Learned estimates of DFT results for real and hypothetical materials:

According to an ML model of a learned potential, Ge22Si13Se46S19 glass (at.%) has a mass density (ρ) of 3.35 g/cm^3.
According to ML-DFT-PBEsol, Hf2MgCo4Si5 in Cmce has an incompressibility of 179 GPa.